# Output of a DFT surrogate for real and hypothetical materials

We ran ML-DFT-HSE06 on scheelite-type BiF<sub>4</sub>Li and found that its predicted electronic band gap is 6.41 eV.
When AlBa<sub>2</sub>CuS<sub>4</sub> [P2<sub>1</sub>/m, monoclinic] is calculated with ML-DFT-HSE06, the predicted electronic band gap is 2.53 eV.